## tetragonal Ge$_{5}$Te$_{2}$Se$_{2}$O [P4$_{2}$/m]
ML-r²SCAN with spin–orbit coupling results
conduction-band spin splitting: 0.0 meV